Calculated results with some random noise added

polar orthorhombic HfO2, Mg substituting for Hf next to a vacancy on the O site; approximate HSE06 (remark: the host may rearrange around Mg_Hf–v_O(+2); the host may rearrange around Mg_Hf(0)); energy released by the reaction Mg_Hf(0) + v_O(+2) → Mg_Hf–v_O(+2): 2.27 eV
monoclinic ZrO2 [P21/c], Mg on the Zr site beside C on the O site; approximate HSE06; energy gain upon C_O(0) + Mg_Zr(-2) → C_O–Mg_Zr(-2): 0.45 eV
corundum (Al2O3), Zn on Al's site next to Zr on Al's site; approximate HSE06; pair binding energy (Zn_Al(+1) + Zr_Al(+1) → Zn_Al–Zr_Al(+2)): -0.18 eV
Si-I, nearest-neighbor pair of Zn substituting for Si and P on the Si site; approximate HSE06; complex binding energy with E_F at the valence band's top: 0.67 eV
4H-CSi, phosphorus substituting for silicon complexed with vanadium substituting for silicon; approximate HSE; binding energy of the complex for Fermi energy at the conduction band edge (isolated defects minus complex): 0.57 eV
zinc-blende InP [F-43m], Cd on In's site next to N on P's site; approximate HSE06; binding energy for all-neutral constituents: 0.03 eV
rhombohedral LaAlO3 [R-3c], vacant La site and Mg on the Al sublattice side by side; approximate HSE06; pair binding energy at total charge -3: -0.62 eV
wurtzite AlN, Li on Al's site next to Ti on Al's site; approximate HSE06; binding energy for Li_Al(0) + Ti_Al(+1) → Li_Al–Ti_Al(+1): 0.08 eV